# Neural-network predictions (not first-principles results)

We ran ML-r2SCAN+rVV10 on a-ITZO (Zn:Sn:In = 61:29:10) (remark: a learned potential made the glass) and found that its Young's modulus is 109 GPa. We ran ML-r2SCAN with HSE06 band edges on the YS/AlGaN<sub>2</sub>(10-10) contact (remark: this method failed a lab check) and found that its electron barrier is 1.65 eV. We ran ML-r2SCAN on a learned potential's paths on Se migration by the interstitial mechanism in AlInCo5Hg5Se2 [Cmmm] (path: the easiest) and found that its migration barrier is 0.64 eV. We ran ML-r2SCAN+rVV10 on N<sub>24</sub>H<sub>26</sub>I<sub>2</sub>Si<sub>2</sub> [P-1, no. 2] and found that its shear modulus is 7.4 GPa.